Estimates for ideal, clean interfaces

crystal; theory; remark; result
Na₂Se(111)/SnS₂(0001) interface; surrogate r2SCAN+rVV10; -; work of separation per unit area 0.3 J m-2
Ti₅Si₃(101̄1)/Pt₂B(0001) interface; surrogate r2SCAN+rVV10; -; work of separation per unit area 4.4 J m-2
P63/mmc AuSn(10-11) on Pm-3m CoAl(110); surrogate r2SCAN+rVV10; -; work of separation per unit area 2.5 J m-2
MnPt(101)/Hf₂Si(001) interface; surrogate r2SCAN+rVV10; -; work of separation per unit area 3.9 J m-2
Sr₃P₂O₈(011̄5)/ScN(100) interface; surrogate r2SCAN+rVV10; -; work of separation per unit area 0.9 J m-2
Ca(111) on Sc-ended ScB2(11−21) (aluminium diboride structure); surrogate r2SCAN+rVV10; this method has passed no lab check, and failed one on pairs that react; interface separation energy 1.4 J m-2
P4/mmm PdHg(110) on Fm-3m Ag(100); surrogate r2SCAN+rVV10; -; work of separation per unit area 2 J m-2
Nb₃B₂(100)/Bi₂Te₃(0001) interface; surrogate r2SCAN+rVV10; this method failed a lab check: work of separation; work of separation per unit area 1.9 J m-2
I4/mmm Y2BiO2(101) on P-3m1 La2O3(0001); surrogate r2SCAN+rVV10; this method failed a lab check: work of separation; work of separation per unit area 1.2 J m-2
Bi₂Ru₂O₇(111)/Nb₃Sn(111) interface; surrogate r2SCAN+rVV10; -; work of separation per unit area 4.5 J m-2
Fm-3m LaTe(100) on Pm-3m Po(100); surrogate r2SCAN+rVV10; -; work of separation per unit area 1.5 J m-2
Ti₃AlN(100)/CuGaSe₂(110) interface; surrogate r2SCAN+rVV10; this method failed a lab check: work of separation; work of separation per unit area 1.6 J m-2
Zr₂InN(0001)/BaWO₄(001) interface; surrogate r2SCAN+rVV10; this method failed a lab check: work of separation; work of separation per unit area 1.5 J m-2
P4/mbm V3B2(110) on P63/mcm Sc5Si3(10-10); surrogate r2SCAN+rVV10; -; work of separation per unit area 4.7 J m-2
Ta₂C(0001)/Cr₃C(011) interface; surrogate r2SCAN+rVV10; -; work of separation per unit area 5.4 J m-2
PdGe(011)/V(100) interface; surrogate r2SCAN+rVV10; -; work of separation per unit area 3.4 J m-2